Properties predicted by machine learning.

NiTcSbO7 (P-3, No. 147) by ML-r2SCAN+U (remark: without LO-TO splitting) -> highest zone-center phonon 915 cm⁻¹
AlTaO4 (I41/a) by ML-r2SCAN (remark: without LO-TO splitting) -> highest zone-center phonon 852 cm⁻¹
GeSnS4 (I-4) by ML-r2SCANh (remark: without LO-TO splitting) -> highest zone-center phonon 407 cm⁻¹
La2ScTa3O12 (C2/c) by ML-r2SCAN (remark: without LO-TO splitting) -> highest zone-center phonon 837 cm⁻¹
HgZn7Se8 (F-43m, No. 216) by ML-r2SCAN (remark: without LO-TO splitting) -> highest zone-center phonon 226 cm⁻¹
LaYMgO4 (P4_122, No. 91) by ML-r2SCAN (remark: without LO-TO splitting) -> highest zone-center phonon 621 cm⁻¹
HfZrO4 (hafnium zirconate) (I-4m2, No. 119) by ML-r2SCAN+U (remark: without LO-TO splitting) -> highest zone-center phonon 710 cm⁻¹
K3RbMg2Hg6F20 (P21/c) by ML-r2SCAN (remark: without LO-TO splitting) -> highest zone-center phonon 501 cm⁻¹
MgHgS2 (Pmc21) by ML-r2SCAN (remark: without LO-TO splitting) -> highest zone-center phonon 349 cm⁻¹
K3BrO2(CN)4 (P-1, No. 2) by ML-r2SCAN (remark: without LO-TO splitting) -> highest zone-center phonon 2154 cm⁻¹
Be2ZnGaSi2As5S (P1) by ML-HSEsol (remark: without LO-TO splitting) -> highest zone-center phonon 563 cm⁻¹
TbInZrS5 (R3m, No. 160) by ML-r2SCAN+rVV10 (remark: without LO-TO splitting) -> highest zone-center phonon 362 cm⁻¹
Co2Zn3Ge (Fd-3m, No. 227) by ML-r2SCAN (remark: without LO-TO splitting) -> highest zone-center phonon 309 cm⁻¹
CoNS (Imm2, No. 44) by ML-r2SCAN+U+rVV10 (remark: without LO-TO splitting) -> highest zone-center phonon 1822 cm⁻¹
Mn4Zn13Si4 (F-43m, No. 216) by ML-r2SCAN (remark: without LO-TO splitting) -> highest zone-center phonon 380 cm⁻¹
Ba2(O2)F2 (C2/m, No. 12) by ML-r2SCAN (remark: without LO-TO splitting) -> highest zone-center phonon 880 cm⁻¹
Mg3BiSb (P4_2/nmc, No. 137) by ML-r2SCAN+rVV10 (remark: without LO-TO splitting) -> highest zone-center phonon 280 cm⁻¹
KBe4AlAsP3 (Imm2, No. 44) by ML-r2SCAN+rVV10 (remark: without LO-TO splitting) -> highest zone-center phonon 602 cm⁻¹
Y2MgNiO6 (P21/c) by ML-r2SCAN+U (remark: without LO-TO splitting) -> highest zone-center phonon 665 cm⁻¹
CsRbY6O10 (C2/m) by ML-r2SCAN (remark: without LO-TO splitting) -> highest zone-center phonon 625 cm⁻¹
Sr2IrTaO6 (Fm-3m, No. 225) by ML-r2SCAN (remark: without LO-TO splitting) -> highest zone-center phonon 872 cm⁻¹
CoTa2O6 (cobalt(II) tantalate) (P2_1/c, No. 14) by ML-r2SCAN (remark: without LO-TO splitting) -> highest zone-center phonon 883 cm⁻¹
TeS (C2/m) by ML-r2SCAN+rVV10 (remark: without LO-TO splitting) -> highest zone-center phonon 366 cm⁻¹
Ca3Lu2O6 (I4/mmm, No. 139) by ML-r2SCANh (remark: without LO-TO splitting) -> highest zone-center phonon 653 cm⁻¹
LaHf3NbN5 (P-3m1, No. 164) by ML-r2SCAN (remark: without LO-TO splitting) -> highest zone-center phonon 593 cm⁻¹
CsAgHgTe2 (C2/m, No. 12) by ML-r2SCAN+rVV10 (remark: without LO-TO splitting) -> highest zone-center phonon 158 cm⁻¹
RbGe2V3O9 (P6_3/mmc, No. 194) by ML-r2SCAN+U (remark: without LO-TO splitting) -> highest zone-center phonon 903 cm⁻¹
BaGeTeO6 (P-6c2, No. 188) by ML-r2SCAN (remark: without LO-TO splitting) -> highest zone-center phonon 723 cm⁻¹
Ca2FeGe2Au8 (P2_12_12, No. 18) by ML-r2SCAN (remark: without LO-TO splitting) -> highest zone-center phonon 236 cm⁻¹
MnHfSnTe6 (P4_2nm, No. 102) by ML-r2SCAN+U (remark: without LO-TO splitting) -> highest zone-center phonon 204 cm⁻¹
Ta5Cr5Se4S4 (P6_3/mmc, No. 194) by ML-r2SCAN (remark: without LO-TO splitting) -> highest zone-center phonon 392 cm⁻¹
Tl2SrCr2O8 (R-3) by ML-r2SCAN (remark: without LO-TO splitting) -> highest zone-center phonon 921 cm⁻¹